Estimated by a model fitted to DFT

tetragonal GeO2, nearest-neighbor pair of a Fe_i interstitial and magnesium replacing a germanium atom; surrogate HSE06; binding energy (attraction positive) for Mg_Ge(-2) + Fe_i(+2) → Mg_Ge–Fe_i(0): 2.47 eV
diamond (carbon), complex of a vanadium interstitial defect and a potassium interstitial defect; ML-predicted hybrid DFT (HSE06) (remark: shallow levels aren't counted); (+/2+) level relative to the valence band maximum: 2.32 eV
GaAs [F-43m], O on As moving with a neighbouring V_As in the +2 charge state, zinc-blende; ML-estimated r2SCAN; migration enthalpy: 2.56 eV
4H-SiC, Sc replacing a Si atom paired with an extra, interstitial Li atom; estimated HSE06 (remark: shallow levels aren't counted); +1/0 charge-state transition energy above the VBM: 0.12 eV
wurtzite AlN, Ag_Al-As_N pair; ML-HSE06; binding energy (positive if they attract) (Ag_Al(+1) + As_N(+3) → Ag_Al–As_N(+4)): 3.55 eV
rock-salt MgO, complex of lithium on the magnesium site and a F_i interstitial; estimated HSE06 (remark: shallow levels aren't counted); transition level above valence band (0/-1): 1.47 eV
GaP [F-43m], Br migration by the interstitial mechanism, zinc-blende, charge +3; ML-estimated r2SCAN; rate-limiting migration barrier: 1.67 eV
monoclinic ZrO2 [P21/c], I occupying one O site next to the F_O substitutional defect; ML-HSE06; binding energy (positive if they attract) (between neutral defects): 0.97 eV
m-HfO2, Cd_Hf-N_i pair; estimated HSE06; defect-pair binding energy for Cd_Hf(0) + N_i(+3) → Cd_Hf–N_i(+3): 1.21 eV
wurtzite GaN [P63mc], Li_Ga substitutional defect adjacent to substitutional Zr on the Ga site; surrogate HSE06 (remark: shallow levels aren't counted); thermodynamic charge transition level (0/-1) from the valence band: 0.72 eV
bixbyite In2O3, Na_In-Ni_i complex; ML-HSE06 (remark: shallow levels aren't counted); +1/0 level relative to the VBM: 0.37 eV
beta-Ga2O3, Mo_Ga-W_Ga complex; estimated HSE06 (remark: shallow levels aren't counted); transition level above valence band (+3/+2): 2.05 eV
rhombohedral YOF, interstitial Ta carrying total charge +2; estimated r2SCAN; migration barrier: 1.92 eV
diamond cubic Si [Fd-3m], one F atom in an interstitial position and Pd at a site normally held by Si side by side; ML-predicted HSE06; fixed-charge binding energy for Pd_Si(-1) + F_i(+1) → Pd_Si–F_i(0): 1.05 eV
alpha-quartz SiO2 [P3221], Al_Si substitutional defect directly beside interstitial Li; estimated HSE06; complex binding energy, Al_Si(0) + Li_i(+1) → Al_Si–Li_i(+1): 0.27 eV
alpha-Al2O3 [R-3c], extra, interstitial Ni atom beside Zn in place of one Al atom; surrogate HSE06; binding energy (positive if they attract) (Zn_Al(-1) + Ni_i(+1) → Zn_Al–Ni_i(0)): 0.76 eV